Surrogate-model predictions

* 2H-AlN, nearest-neighbour pair of substitutional P on the N site and the N monovacancy: estimated HSE06 (remark: shallow levels aren't counted) +1/0 ionization level above the VBM 3.97 eV
* bulk 2H-WSe2, Sc in place of one W atom beside Ge in place of one W atom: surrogate HSE06 (remark: shallow levels aren't counted) ε(-2/-3) above the valence band maximum 1.12 eV
* θ-Al2O3, As on Al's site next to interstitial H: surrogate HSE06 (remark: shallow levels aren't counted) +3/+1 thermodynamic level (from VBM) 2.18 eV
* Hf0.5Zr0.5O2 in hafnia's polar orthorhombic form, with Hf and Zr in alternate (001) planes, substitutional Ga on the Hf sublattice beside a Cd_Hf substitution: ML-HSE06 (remark: shallow levels aren't counted) -1/-2 level, VBM-referenced 1.42 eV
* β-Si3N4, nearest-neighbor pair of C at a Si site and As in place of one Si atom: ML-HSE06 (remark: shallow levels aren't counted) transition level above valence band (-3/-5) 5.6 eV
* hexagonal La2O3, Si_O-Zn_La complex: ML-HSE06 (remark: shallow levels aren't counted) energy of the -1/-2 transition above the valence band top 3.64 eV
* monoclinic Ga2O3, Ti at a site normally held by Ga paired with Ti on the Ga sublattice at nearest-neighbour distance: ML-estimated HSE06 (remark: shallow levels aren't counted) +1/0 thermodynamic level (from VBM) 3.63 eV
* quartz-type GeO2, nearest-neighbour pair of a vacancy left by a missing Ge atom and Sn on the Ge sublattice: ML-predicted HSE06 (remark: shallow levels aren't counted) position of the -2/-4 level above the VBM 4.7 eV
* monoclinic HfO2, nearest-neighbor pair of interstitial Li and interstitial F: ML-estimated HSE06 (remark: shallow levels aren't counted) +1/0 ionization level above the VBM 1.04 eV
* rock-salt MgO, B on Mg's site next to Mn on Mg's site: ML-estimated HSE06 (remark: shallow levels aren't counted) +2/+1 charge-state transition energy above the VBM 2.13 eV
* bixbyite In2O3 in Ia-3, S on O's site next to interstitial O: ML-HSE06 (remark: shallow levels aren't counted) +2/0 charge-state transition energy above the VBM 2.06 eV
* zinc-blende ZnTe, interstitial C next to the V_Zn defect: ML-estimated HSE06 (remark: shallow levels aren't counted) 0/-2 charge-state transition energy above the VBM 1.17 eV
* zircon, ZrSiO4, nearest-neighbor pair of Ti replacing a Zr atom and C substituting for Zr: surrogate HSE06 (remark: shallow levels aren't counted) energy of the -4/-5 transition above the valence band top 6.3 eV
* α-quartz SiO2, Be at a site normally held by Si paired with a single Al atom replacing Si at nearest-neighbour distance: estimated HSE06 (remark: shallow levels aren't counted) transition level above valence band (+1/0) 0.42 eV
* cuprite Cu2O, In on the Cu sublattice in the first coordination shell of Br on the O sublattice: surrogate HSE06 (remark: shallow levels aren't counted) ε(0/-1) referenced to the valence band edge 1.84 eV
* 4H-SiC in P63mc, Pd occupying one Si site as a nearest neighbour of the F-on-C substitution: ML-HSE06 (remark: shallow levels aren't counted) transition level above valence band (0/-1) 2.23 eV